Machine-learning estimates, not calculations

According to ML-predicted r²SCAN+rVV10, an AlF₃ (10-14) [R-3c]/K₂Te (110) [Fm-3m] junction has a work of separation of 0.55 J/m². At the ML-predicted r²SCAN+rVV10 level, a NiSb₂ (101) [Pnnm]/BeO (11-20) [P6₃mc] junction (remark: this method failed a lab check: work of separation) shows a work of separation of 0.36 J/m². At the ML-predicted r²SCAN+rVV10 level, a MnAs (10-10) [P6₃/mmc]/SrMnO₃ (100) [Pm-3m] junction (remark: this method failed a lab check: work of separation) shows a work of separation of 1.5 J/m². At the ML-predicted r²SCAN+rVV10 level, an Er (10-10) [P6₃/mmc]/ZrRh₃ (110) [Pm-3m] junction shows a work of separation of 4.48 J/m². According to ML-predicted r²SCAN+rVV10, a MnBi (10-10) [P6₃/mmc]/MgB₂ (10-10) [P6/mmm] junction has a work of separation of 2.42 J/m². According to ML-predicted r²SCAN+rVV10, a ScNi₂ (100) [Fd-3m]/Nb (100) [Im-3m] junction has a work of separation of 4.5 J/m². According to ML-predicted r²SCAN+rVV10, a film of Ti (0001) on Ta₂Si (112) (remark: this method has passed no lab check, and failed one on pairs that react) has a work of separation of 4.65 J/m². According to ML-predicted r²SCAN+rVV10, a NaHoS₂ (0001) [R-3m]/Th₂N₂Te (101) [I4/mmm] junction has a work of separation of 1.26 J/m². According to ML-predicted r²SCAN+rVV10, a MoGe₂ (101) [Pnma]/Li₃Sb (100) [Fm-3m] junction (remark: this method failed a lab check: work of separation) has a work of separation of 1.57 J/m². According to ML-predicted r²SCAN+rVV10, a TaIr₃ (100) [Pm-3m]/TmMg (110) [Pm-3m] junction has a work of separation of 4.54 J/m². At the ML-predicted r²SCAN+rVV10 level, Au(111) on ZnF2(100) (rutile structure) (remark: this method has passed no lab check, and failed one on pairs that react) shows a work of separation of 0.39 J/m². At the ML-predicted r²SCAN+rVV10 level, P63/mmc Ti2AlN(0001) on Imm2 Cu2SnTe3(010) shows a work of separation of 2.77 J/m². According to ML-predicted r²SCAN+rVV10, a Mn₅Ge₃ (10-10) [P6₃/mcm]/NiB (010) [Cmcm] junction has a work of separation of 2.41 J/m². According to ML-predicted r²SCAN+rVV10, Pm-3m TbHg(100) on C2/m As2Te3(100) (remark: this method failed a lab check: work of separation) has a work of separation of 2.79 J/m². According to ML-predicted r²SCAN+rVV10, a CoGe (001) [C2/m]/CdS (10-10) [P6₃mc] junction (remark: this method failed a lab check: work of separation) has a work of separation of 1.51 J/m². At the ML-predicted r²SCAN+rVV10 level, an YCu₅ (10-10) [P6/mmm]/RbSmSe₂ (10-11) [R-3m] junction (remark: this method failed a lab check: work of separation) shows a work of separation of 1.05 J/m². At the ML-predicted r²SCAN+rVV10 level, Pm-3m SrMg(111) on Pm-3m YbIn(111) shows a work of separation of 2.01 J/m². According to ML-predicted r²SCAN+rVV10, a film of CoAl (110) on Sr-terminated SrSnO₃ (010) (remark: this method failed a lab check: a work of adhesion's change between two substrates) has a work of separation of 0.97 J/m². According to ML-predicted r²SCAN+rVV10, a Mo₃Si (110) [Pm-3n]/Li₂S (110) [Fm-3m] junction (remark: this method failed a lab check: work of separation) has a work of separation of 1.71 J/m². At the ML-predicted r²SCAN+rVV10 level, Fm-3m Co(100) on Fm-3m GeTe(111) (remark: this method failed a lab check: work of separation) shows a work of separation of 2.18 J/m². According to ML-predicted r²SCAN+rVV10, a MgAg (100) [Pm-3m]/HoHg (110) [Pm-3m] junction has a work of separation of 1.93 J/m². According to ML-predicted r²SCAN+rVV10, P63/mmc Sr(10-11) on Pm-3m BaZrO3(100) (remark: this method failed a lab check: work of separation) has a work of separation of 1.49 J/m². At the ML-predicted r²SCAN+rVV10 level, a Pd₇Se₂ (001) [P2₁/c]/TiO₂ (112) [I4₁/amd] junction (remark: this method failed a lab check: work of separation) shows a work of separation of 0.82 J/m². According to ML-predicted r²SCAN+rVV10, a Pt₂B (0001) [P6₃/mmc]/Mn₂Au (103) [I4/mmm] junction has a work of separation of 3.57 J/m². According to ML-predicted r²SCAN+rVV10, a Ge₂As₂Te₅ (0001) [P-3m1]/Zn₂SnO₄ (010) [Imma] [spinel (110)] junction has a work of separation of 0.51 J/m². At the ML-predicted r²SCAN+rVV10 level, a Li (100) [Im-3m]/K₂HgO₂ (001) [I4/mmm] junction (remark: this method failed a lab check: work of separation) shows a work of separation of 0.57 J/m². According to ML-predicted r²SCAN+rVV10, I4/mmm TiAl3(101) on P-62m Pd2Ge(10-10) has a work of separation of 3.54 J/m². At the ML-predicted r²SCAN+rVV10 level, a PtGe₂ (110) [Pnnm]/CdSnP₂ (110) [I-42d] junction (remark: this method failed a lab check: work of separation) shows a work of separation of 0.93 J/m². At the ML-predicted r²SCAN+rVV10 level, R-3c Zr3O(10-11) on Fm-3m Ag(110) shows a work of separation of 2.53 J/m². At the ML-predicted r²SCAN+rVV10 level, a FeNi (100) [P4/mmm]/MgTe₂ (110) [Pa-3] junction (remark: this method failed a lab check: work of separation) shows a work of separation of 1.9 J/m². According to ML-predicted r²SCAN+rVV10, P63/mcm Hf5Si3(10-11) on R-3m RbYS2(10-14) (remark: this method failed a lab check: work of separation) has a work of separation of 1.22 J/m². At the ML-predicted r²SCAN+rVV10 level, P63mc InN(11-20) on Ibam SiSe2(110) shows a work of separation of 0.33 J/m².